Learned estimates of DFT results for real and hypothetical materials (not calculations).

ML-r2SCAN+rVV10 with HSE06 band edges gives I-42m Cu2CdGeSe4(001) on I4/mmm Ba4Sb2O(001) a valence-band edge of Cu2CdGeSe4 above that of Ba4Sb2O of -0.80 eV. ML-r2SCAN+rVV10 with HSE06 band edges gives Fd-3m La2Zr2O7(110) on Fd-3m MgAl2O4(100) a valence-band edge of La2Zr2O7 above that of MgAl2O4 of 1.13 eV. ML-r2SCAN+rVV10 with HSE06 band edges predicts that orthorhombic BaZnOS(010) grown on post-perovskite CaPtO3(110) has a valence-band edge of BaZnOS above that of CaPtO3 of -0.45 eV. ML-r2SCAN+rVV10 with HSE06 band edges gives rhombohedral Bi2Se3(0001) grown on half-Heusler YPtSb(110) a valence-band edge of Bi2Se3 above that of YPtSb of -1.20 eV. ML-r2SCAN+rVV10 with HSE06 band edges gives palmierite-type Ba3V2O8(0001) grown on rhombohedral ZnSnF6(11-20) a valence-band edge of Ba3V2O8 above that of ZnSnF6 of 5.31 eV. ML-r2SCAN+rVV10 with HSE06 band edges predicts that R-3m RbLuSe2(11-20) on Fm-3m RbCl(100) has a valence-band edge of RbLuSe2 above that of RbCl of 3.15 eV. ML-r2SCAN+rVV10 with HSE06 band edges predicts that orthorhombic Zn2SnO4(100) [spinel (110)] grown on rhombohedral RbLaS2(10-14) has a valence-band edge of Zn2SnO4 above that of RbLaS2 of -1.18 eV. ML-r2SCAN+rVV10 with HSE06 band edges gives rhombohedral Ba2BiSbO6(10-14) grown on tetragonal Ga2AsP(100) [zincblende (110)] a valence-band edge of Ba2BiSbO6 above that of Ga2AsP of -1.32 eV. ML-r2SCAN+rVV10 with HSE06 band edges gives rhombohedral Al2O3(01-12) grown on trigonal InSiTe3(0001) a valence-band edge of Al2O3 above that of InSiTe3 of -2.56 eV. ML-r2SCAN+rVV10 with HSE06 band edges predicts that C2/c Bi2Ti4O11(201) on Fdd2 Ba3P4(010) has a valence-band edge of Bi2Ti4O11 above that of Ba3P4 of -2.91 eV. ML-r2SCAN+rVV10 with HSE06 band edges predicts that P63mc AlN(10-10) on Fm-3m KF(100) has a valence-band edge of AlN above that of KF of 4.53 eV. ML-r2SCAN+rVV10 with HSE06 band edges predicts that hexagonal Al5C3N(0001) grown on half-Heusler LiAlGe(110) has a valence-band edge of Al5C3N above that of LiAlGe of -1.64 eV.